Estimated by a model fitted to DFT

cubic RbI(100) covered by cubic LaSn3(110) / ML-estimated r²SCAN+rVV10 (remark: this method failed a lab check: work of separation) / work per unit area to separate the interface into two free surfaces: 0.37 J/m2
tetragonal Ba2CaWO6(001) covered by cubic AlAs(110) / ML-estimated r²SCAN+rVV10 / work per unit area to separate the interface into two free surfaces: 1.35 J/m2
tetragonal MgF2(110) covered by cubic HoTl(110) / ML-estimated r²SCAN+rVV10 (remark: this method failed a lab check: work of separation) / work per unit area to separate the interface into two free surfaces: 0.88 J/m2
P6/mmm YCu5(0001) on Fm-3m GeTe(111) / ML-estimated r²SCAN+rVV10 (remark: this method failed a lab check: work of separation) / work per unit area to separate the interface into two free surfaces: 1.79 J/m2